To the reader: each result here is what a machine-learned model estimates the named functional would give, not a calculation or measurement. Some random noise has been added.

Result for C at an interstitial site at the Au/Si(110) interface (remark: an idealized interface), ML-DFT (r2SCAN) level, segregation energy (energy change on moving the dopant from inside the semiconductor to its most stable interface site): -1.47 eV.
Q: What is the ML-r²SCAN+rVV10 relaxed separation energy per unit area for the interface between In(101) and TaN(10-10) (tungsten carbide type) containing 10.7 atoms of H per square nanometre (remark: this method has passed no lab check, and failed one on pairs that react)? A: 0.4 J m-2.
Q: What is the ML-DFT (r2SCAN) interface segregation energy for vanadium at an interstitial site at the interface of Ta$_{3}$Sn (relaxed from COD 4123983) on Si(110) (remark: an idealized interface)? A: -2.7 eV.
Evaluating the complex binding energy for neutral defects (positive means attraction) for a complex of an interstitial Hf atom and substitutional Ni on the Si site in zinc blende SiGe (an ordered alloy) with ML-hybrid DFT (HSE06) gives 2.4 eV.
Next is Te_{O}-Zr_{i} in cuprite (Cu2O), where ML-hybrid DFT (HSE06) puts the binding energy Eb (positive if bound) for neutral defects at about 0.42 eV.
